{"formula": "Na2UPuN4", "sg": "P2/m, No. 10", "case": "(001) face", "xc": "ML-r²SCAN", "E_vac − E_VBM [eV]": 1.7}
{"formula": "glassy Ni-Ge-W-Ta (37 at.% Ge, 19 at.% W and 7 at.% Ta, balance Ni)", "xc": "ML-r²SCAN", "remark": "a learned potential made the glass", "ΔE_f [eV atom⁻¹]": 0.0}
{"formula": "P-3m1 TiS2(0001) on Fm-3m Au(100)", "xc": "ML-r2SCAN+rVV10", "remark": "this method failed a lab check", "work of separation per unit area [J m-2]": 1.0}
{"formula": "KCoGaSe3", "sg": "C2, No. 5", "xc": "ML-r²SCAN", "hole effective mass m_p* [m₀]": 2.1}
{"formula": "ZnIn2SnP4", "sg": "I-42m, No. 121", "case": "zinc-site lithium (Li_{Zn})", "xc": "ML-DD-RSH-CAM", "remark": "further charges may be stable", "acceptor level (0/-) above E_v [eV]": 0.0}
{"formula": "La3WO6Cl3", "sg": "P63/m, No. 176", "case": "oxygen-site nitrogen (N_{O})", "xc": "an ML model of the study of a defect (r2SCAN, against HSE06's band edges)", "remark": "further charges may be stable", "formation energy of the defect with the Fermi level at mid-gap, under growth conditions that favour it [eV]": 1.9}
{"formula": "SrIr2", "sg": "P63/mmc, No. 194", "xc": "ML-r²SCAN", "plasma frequency ω_p [eV]": 3.9}
{"formula": "ScHf(CN3)(CN2)", "sg": "P21/m, No. 11", "case": "neutral hafnium vacancy (V_{Hf}), Hf-rich", "xc": "ML-r2SCAN+rVV10", "formation energy E_f [eV]": 10.6}